Neural-network predictions.

La<sub>4</sub>SnPd (F-43m)
functional: ML-DFT-r2SCAN
bare plasma frequency ω<sub>pl</sub>: 1.4 eV

Ba<sub>3</sub>Y<sub>9</sub>Hf<sub>2</sub>Te<sub>15</sub> (P3m1)
functional: ML-r2SCAN+rVV10
bare plasma frequency ω<sub>pl</sub>: 2.2 eV

CaY2Si2 (P4/mbm)
functional: ML-DFT-r2SCAN
bare plasma frequency ω<sub>pl</sub>: 2.1 eV

Y<sub>2</sub>Mg<sub>3</sub>Pb<sub>3</sub> (P6<sub>3</sub>/mcm)
functional: ML-DFT-r2SCAN
bare plasma frequency ω<sub>pl</sub>: 2.1 eV

Sc<sub>2</sub>InC (P6<sub>3</sub>/mmc)
functional: ML-DFT-r2SCAN
bare plasma frequency ω<sub>pl</sub>: 4.0 eV

Ba<sub>2</sub>InGe<sub>3</sub>Al<sub>4</sub> (P-4m2)
functional: ML-DFT-r2SCAN
bare plasma frequency ω<sub>pl</sub>: 4.9 eV

Y<sub>7</sub>In<sub>2</sub>Ga<sub>4</sub>Ni<sub>4</sub> (Cmcm)
functional: ML-DFT-r2SCAN
bare plasma frequency ω<sub>pl</sub>: 2.2 eV

HfTiGe<sub>2</sub> (P6<sub>3</sub>/mmc)
functional: ML-DFT-r2SCAN
bare plasma frequency ω<sub>pl</sub>: 2.8 eV

BaHf<sub>6</sub>Al<sub>7</sub>Zn<sub>6</sub>Cu<sub>2</sub> (Pm)
functional: ML-DFT-r2SCAN
bare plasma frequency ω<sub>pl</sub>: 2.6 eV

SrZn3Ga2 (C2/m)
functional: ML-DFT-r2SCAN
Drude plasma frequency calculated with r2SCAN: 4.5 eV

ZrTiNi<sub>2</sub>Ge<sub>2</sub> (P3m1)
functional: ML-DFT-r2SCAN
bare plasma frequency ω<sub>pl</sub>: 1.0 eV

CoRh<sub>2</sub>Ge<sub>4</sub> (C2/m)
functional: ML-DFT-r2SCAN
bare plasma frequency ω<sub>pl</sub>: 3.7 eV

FePdRuGe (F-43m)
functional: ML-DFT-r2SCAN
bare plasma frequency ω<sub>pl</sub>: 5.0 eV

Fe<sub>2</sub>PdAu<sub>6</sub> (C2/m)
functional: ML-DFT-r2SCAN
bare plasma frequency ω<sub>pl</sub>: 4.9 eV

Mg<sub>4</sub>Zn<sub>8</sub>Bi<sub>3</sub> (Pmm2)
functional: ML-DFT-r2SCAN
bare plasma frequency ω<sub>pl</sub>: 5.0 eV

TiNb<sub>2</sub>C<sub>3</sub> (P-1)
functional: ML-DFT-r2SCAN
Drude plasma frequency calculated with r2SCAN: 5.4 eV

La<sub>6</sub>GeS<sub>4</sub> (Cmcm)
functional: ML-r2SCAN+rVV10
bare plasma frequency ω<sub>pl</sub>: 2.3 eV

Li<sub>3</sub>Ag<sub>14</sub>Se<sub>3</sub>F<sub>7</sub> (P-31m)
functional: ML-r2SCAN, from the Fermi surface
directionally averaged Drude plasma energy: 2.2 eV

La<sub>6</sub>Pd<sub>2</sub>Au (I422)
functional: ML-DFT-r2SCAN
bare plasma frequency ω<sub>pl</sub>: 2.2 eV

MgHfGa (P-62m)
functional: ML-DFT-r2SCAN
bare plasma frequency ω<sub>pl</sub>: 2.7 eV

Nb2ReRuAu2 (Pmma)
functional: ML-DFT-r2SCAN
bare plasma frequency ω<sub>pl</sub>: 3.9 eV

Sc<sub>2</sub>Au<sub>4</sub>Ga<sub>5</sub> (Immm)
functional: ML-DFT-r2SCAN
bare plasma frequency ω<sub>pl</sub>: 3.9 eV

Cu<sub>3</sub>NaS (Pma2)
functional: ML-DFT-r2SCAN
bare plasma frequency ω<sub>pl</sub>: 2.7 eV

Ca3Pd7Au2 (R-3m)
functional: ML-DFT-r2SCAN
bare plasma frequency ω<sub>pl</sub>: 3.2 eV